# Properties predicted by machine learning (not simulated directly)

ML-r²SCAN+rVV10 predicts that glassy B/Li-doped Al$_{2}$O$_{3}$ (11 cation % B and 6 cation % Li) (remark: a learned potential made the glass) has a per-atom formation energy of -3.11 eV per atom.

ML-r²SCAN with HSE06 band edges predicts that a vacant Si site (Va$_\text{Si}$) in cubic Si$_{3}$N$_{4}$ [Fd$\bar{3}$m, cubic] (remark: further charges may be stable) has a transition level ε(0/+) measured from the VBM of 1.37 eV.

ML-HSE06 + SOC gives In0.125Al0.3125Ga0.5625As/MgSe on InP(001) (remark: this method failed a lab check) a ΔE$_{v}$ (In$_{0.125}$Al$_{0.3125}$Ga$_{0.5625}$As relative to MgSe) of 1.84 eV.

ML-r²SCAN+rVV10 predicts that a Pt (111)/W$_{2}$B (101) stack (remark: this method failed a lab check) has a separation work of 5.24 J/m2.

ML-DFT-r2SCAN gives KRb2Au3S9 [No. 147] a ΔH$_{f}$ of -0.56 eV per atom.

ML-DFT-HSE06 gives tetragonal ScAg$_{2}$Au [I$\bar{4}$m2, tetragonal] an estimated energy gap of 0.00 eV.

ML-DFT-r2SCAN predicts that the (100) face of cubic RbCdBO$_{3}$ [P2$_{1}$3, cubic] has an ionization energy of 4.80 eV.

ML-DFT-HSE06 predicts that tetragonal BaYTlCu$_{2}$Se$_{2}$O$_{11}$ [I$\bar{4}$, tetragonal] has an ε$_{inf}$ of 3.73.

an ML model of the study of adsorption in HSE06 (starting from r²SCAN's structures) predicts that the (100) face of orthorhombic CaScSi$_{2}$ [Amm2, orthorhombic] has an E$_{ads}$ of OH (HSE06) of -2.01 eV.

ML-r²SCAN+U and HSE06 gives orthorhombic AlO(NO$_{3}$) [Pca2$_{1}$, orthorhombic] an ε$_{inf}$ of 2.19.

ML-r²SCAN+rVV10 with HSE06 band edges gives a film of tetragonal TaO$_{2}$ (100) on tetragonal CdZnTe$_{2}$ (100) [zincblende (110)] (remark: this method failed a lab check) an electron barrier height of 0.46 eV.

ML-DFT-r2SCAN predicts that hexagonal SrNi$_{2}$Cu$_{3}$ [P6/mmm, hexagonal] has an estimated energy gap of 0.00 eV.